Machine-learning estimates, not calculations

We ran ML-r2SCAN+rVV10 on Nb3S4(10-10) (P63/m) grown on TiSi2(111) (Fddd) and found that its work of separation (WoS) is 1.58 J/m^2.
We ran ML-r2SCAN+rVV10 on Zr3Te(101) (I-4) grown on AgScO2(0001) (R-3m) (remark: this method failed a lab check: work of separation) and found that its work of separation (WoS) is 3.18 J/m^2.
When SiTe2(0001) (P-3m1) grown on LuMg(110) (Pm-3m) is calculated with ML-r2SCAN+rVV10, the work of separation (WoS) is 2.09 J/m^2.
When Pm-3m ZrRu(110) on P-3m1 MgI2(0001) is calculated with ML-r2SCAN+rVV10 (remark: this method failed a lab check: work of separation), the work of separation (WoS) is 0.43 J/m^2.
We ran ML-r2SCAN+rVV10 on HfS3(001) (P21/m) grown on GeS(001) (Pnma) and found that its work of separation (WoS) is 0.24 J/m^2.
We ran ML-r2SCAN+rVV10 on MoO2(100) (P42/mnm) grown on SnO2(101) (P42/mnm) (remark: this method failed a lab check: work of separation) and found that its work of separation (WoS) is 1.48 J/m^2.
We ran ML-r2SCAN+rVV10 on ZrGe2(001) (Cmcm) grown on La2Sn2O7(100) (Fd-3m) (remark: this method failed a lab check: work of separation) and found that its work of separation (WoS) is 2.22 J/m^2.
We ran ML-r2SCAN+rVV10 on P63/mmc Co(10-10) on P21/m Y2S3(10-1) (remark: this method failed a lab check: work of separation) and found that its work of separation (WoS) is 1.47 J/m^2.
We ran ML-r2SCAN+rVV10 on La(100) (Fm-3m) grown on InTaO4(110) (P2/c) (remark: this method failed a lab check: work of separation) and found that its work of separation (WoS) is 3.01 J/m^2.
We ran ML-r2SCAN+rVV10 on InSe(0001) (P63/mmc) grown on CdSnP2(110) (I-42d) and found that its work of separation (WoS) is 0.21 J/m^2.
When Fd-3m LaNi2(100) on P63/mmc PdTe(0001) is calculated with ML-r2SCAN+rVV10, the work of separation (WoS) is 3.24 J/m^2.
When Mg(10-11) (P63/mmc) grown on Ti2C(100) (Fd-3m) is calculated with ML-r2SCAN+rVV10, the work of separation (WoS) is 2.37 J/m^2.
We ran ML-r2SCAN+rVV10 on GaPO4(0001) (P3121) grown on SrMg2N2(0001) (P-3m1) and found that its work of separation (WoS) is 2.53 J/m^2.
When AlP(110) (F-43m) grown on Sb2S3(100) (Pnma) is calculated with ML-r2SCAN+rVV10, the work of separation (WoS) is 0.49 J/m^2.
We ran ML-r2SCAN+rVV10 on CaPtF6(01-12) (R-3) grown on AgAlSe2(103) (I-42d) and found that its work of separation (WoS) is 0.64 J/m^2.
When YSi(001) (Cmcm) grown on CaCd2Sb2(0001) (P-3m1) is calculated with ML-r2SCAN+rVV10 (remark: this method failed a lab check: work of separation), the work of separation (WoS) is 1.35 J/m^2.
We ran ML-r2SCAN+rVV10 on YSb(100) (Fm-3m) grown on Ag(100) (Fm-3m) and found that its work of separation (WoS) is 1.34 J/m^2.
When YPt2(111) (Fd-3m) grown on MoTe2(001) (P21/m) is calculated with ML-r2SCAN+rVV10, the work of separation (WoS) is 1.58 J/m^2.
When Cu3Ge(001) (Pmmn) grown on RbSmSe2(10-11) (R-3m) is calculated with ML-r2SCAN+rVV10 (remark: this method failed a lab check: work of separation), the work of separation (WoS) is 0.62 J/m^2.
We ran ML-r2SCAN+rVV10 on ZrTe(10-10) (P-6m2) grown on Nb(110) (Im-3m) and found that its work of separation (WoS) is 2.2 J/m^2.
We ran ML-r2SCAN+rVV10 on Pt2Si(100) (I4/mmm) grown on CdCl2(0001) (R-3m) (remark: this method failed a lab check: work of separation) and found that its work of separation (WoS) is 0.32 J/m^2.
We ran ML-r2SCAN+rVV10 on NiSi2(111) (Fm-3m) grown on PrCd(111) (Pm-3m) and found that its work of separation (WoS) is 2.38 J/m^2.
We ran ML-r2SCAN+rVV10 on Mo2N(001) (I41/amd) grown on Cu3TaTe4(100) (P-43m) (remark: this method failed a lab check: work of separation) and found that its work of separation (WoS) is 1.42 J/m^2.
We ran ML-r2SCAN+rVV10 on CoSi(111) (P213) grown on OsAl2(001) (I4/mmm) (remark: this method failed a lab check: work of separation) and found that its work of separation (WoS) is 4.01 J/m^2.